None of the values below was calculated or measured; each is a machine-learned estimate of what the named method would yield. Some random noise has been added.

Going by surrogate r2SCAN+rVV10, the relaxed work of adhesion for an overlayer of Sn(100) on Li₂O(111) with O at a coverage of 0.58 ML at the buried interface (remark: this method failed a lab check: a work of adhesion's change between two substrates) should be 0.8 J/m².
The surrogate HSE06 result for the binding energy E_b (energy cost of separating the pair) for neutral pair from neutral constituents of Ru_Zn–Cl_Te in cubic zinc telluride is 0.4 eV.
For reference, the surrogate r2SCAN interfacial dopant segregation energy for Sn at a site normally held by Si at the junction of Er₅Si₃ (Mn5Si3 type) and Si(001) (remark: an idealized interface) is -0.3 eV.
The surrogate HSE06 number for the binding energy (neutral pair from neutral constituents, positive means attraction) of W incorporated on the Zn sublattice next to the Fe interstitial in zincblende zinc(II) sulfide is about 2.9 eV.
